LaZrTiAuO$_7$ (space group Pbcm) by ML-r²SCAN -> shear modulus G 67 GPa